Properties predicted by machine learning for materials that may not exist (not first-principles results)

Task: estimate the ML-r2SCAN+rVV10 result for the Fm-3m Pd(111)/Pbcn W2C(010) interface.
Answer: work function of Pd minus that of W2C 0.61 eV

Task: estimate the ML-r2SCAN+rVV10 result for the Im-3m W(100)/Fd-3m ZrMo2(100) interface.
Answer: work function of W minus that of ZrMo2 0.63 eV

Task: estimate the ML-r2SCAN+rVV10 result for the Fm-3m Pt(111)/Fm-3m Au(100) interface, lattice match 2.
Answer: work function of Pt minus that of Au 0.65 eV

Q: What does ML-r2SCAN+rVV10 give for the Fm-3m Pt(111)/Pm-3m YbIn(110) interface?
A: The work function of Pt minus that of YbIn is 2.27 eV.

Task: estimate the ML-r2SCAN+rVV10 result for the Fm-3m LaH2(111)/P6/mmm ZrB2(10-11) interface.
Answer: work function of LaH2 minus that of ZrB2 -1.54 eV

Q: What does ML-r2SCAN+rVV10 give for Pm-3m FeNi3(100) on Pa-3 CoS2(100)?
A: The work function of FeNi3 minus that of CoS2 is 0.07 eV.

Q: What does ML-r2SCAN+rVV10 give for the P63/mmc Zr3Al3C5(0001)/P63/mmc Hf2S(0001) interface?
A: The work function of Zr3Al3C5 minus that of Hf2S is -1.51 eV.

Q: What does ML-r2SCAN+rVV10 give for the P6/mmm NdGa2(10-11)/Pm-3m LuPd(110) interface?
A: The work function of NdGa2 minus that of LuPd is 0.40 eV.

Task: estimate the ML-r2SCAN+rVV10 result for the Pnma PtSi(101)/R-3m PtCoO2(01-12) interface.
Answer: work function of PtSi minus that of PtCoO2 0.01 eV

Task: estimate the ML-r2SCAN+rVV10 result for R-3m Bi(0001) on Im-3m W(110), fit 4.
Answer: work function of Bi minus that of W -0.87 eV

Q: What does ML-r2SCAN+rVV10 give for Fm-3m YSb(100) on Immm V3B4(110)?
A: The work function of YSb minus that of V3B4 is -0.75 eV.

Q: What does ML-r2SCAN+rVV10 give for P4/mbm Nb3B2(100) on I4/mcm W2B(001)?
A: The work function of Nb3B2 minus that of W2B is -1.42 eV.

Task: estimate the ML-r2SCAN+rVV10 result for the Fm-3m Pb(111)/Fd-3m Pd13Te3(111) interface.
Answer: work function of Pb minus that of Pd13Te3 -0.89 eV

Q: What does ML-r2SCAN+rVV10 give for the I4/mcm Ni2B(110)/Fm-3m Au(111) interface?
A: The work function of Ni2B minus that of Au is -0.47 eV.

Q: What does ML-r2SCAN+rVV10 give for the Fm-3m TaC(100)/Fm-3m Au(111) interface, lattice match 2?
A: The work function of TaC minus that of Au is -1.60 eV.

Task: estimate the ML-r2SCAN+rVV10 result for the Fm-3m PtIn2(110)/P6/mmm MgB2(10-11) interface.
Answer: work function of PtIn2 minus that of MgB2 0.87 eV

Q: What does ML-r2SCAN+rVV10 give for the Pm-3m TaIr3(110)/Cmcm Fe3Al2Si4(010) interface?
A: The work function of TaIr3 minus that of Fe3Al2Si4 is 0.38 eV.

Task: estimate the ML-r2SCAN+rVV10 result for the P-6m2 MoP(0001)/Cmcm BaPd(010) interface.
Answer: work function of MoP minus that of BaPd 2.54 eV

Task: estimate the ML-r2SCAN+rVV10 result for the Im-3m Nb(110)/P6/mmm YSi2(10-10) interface.
Answer: work function of Nb minus that of YSi2 0.13 eV

Q: What does ML-r2SCAN+rVV10 give for R-3m PtCoO2(01-12) on Pm-3m NiAl(110)?
A: The work function of PtCoO2 minus that of NiAl is 0.17 eV.

Q: What does ML-r2SCAN+rVV10 give for the C2/m Ni3Sn4(100)/P63/mmc Mg(10-11) interface, lattice match 4?
A: The work function of Ni3Sn4 minus that of Mg is 0.50 eV.

Q: What does ML-r2SCAN+rVV10 give for the Fm-3m HfN(100)/Cmcm TaB(010) interface?
A: The work function of HfN minus that of TaB is -2.23 eV.

Task: estimate the ML-r2SCAN+rVV10 result for Im-3m Li(110) on Cmcm Hf3AlN(010).
Answer: work function of Li minus that of Hf3AlN -1.18 eV

Q: What does ML-r2SCAN+rVV10 give for the P63/mcm Zr5Si3(10-10)/Pm-3m NbIr3(100) interface?
A: The work function of Zr5Si3 minus that of NbIr3 is -1.31 eV.